compound	symmetry	functional	hole Fröhlich coupling constant
Ga7Te10	R32	ML-r2SCAN+rVV10 and r2SCAN	1.27
BiSbSe₂S	R3m, no. 160	ML-r2SCAN+rVV10 and r2SCAN	0.76
MgZrSi₂O₇	C2, no. 5	ML-r2SCAN	5.7
Mn₂Sn₂GeS₅	P2₁/c, no. 14	ML-r2SCAN+rVV10 and r2SCAN	1.29
Ag(NLi₃)Br	P2₁/m, no. 11	ML-r2SCAN+rVV10 and r2SCAN	2.78
sodium aluminate	Pna2₁, no. 33	ML-r2SCAN	6.7
Na₂SrV₂Zn₂O₉	Pm, no. 6	ML-r2SCAN	7.1
Na3TaO4	Imm2	ML-r2SCAN	8.8
CaNb₂O₃(PO₄)₂	C2/c, no. 15	ML-r2SCAN	5.8
CsGaO	Cmcm	ML-r2SCAN+rVV10 and r2SCAN	2.05
ZnCoF₆	R3̄, no. 148	ML-r2SCAN+U	5.8
SiTeS	C2/m	ML-r2SCAN+rVV10 and r2SCAN	0.60